Predictions of a model fitted to DFT for real and hypothetical materials

ML-r²SCAN+rVV10 gives CeTm3S6 (P2_1/m, #11) (temperature: 300 K) an isotope-pure lattice thermal conductivity (LTC) of 4 W m⁻¹ K⁻¹.

ML-r2SCAN gives SrRuS4 (I41/a) (at 300 K) an isotope-pure lattice thermal conductivity (LTC) of 1.4 W m⁻¹ K⁻¹.

ML-r²SCAN+rVV10 predicts that LaOBr (R-3m, #166) (temperature: 300 K) has an isotope-pure lattice thermal conductivity (LTC) of 7 W m⁻¹ K⁻¹.

ML-r2SCAN predicts that TiSnPtO5 (P21) (at 300 K) has an isotope-pure lattice thermal conductivity (LTC) of 8 W m⁻¹ K⁻¹.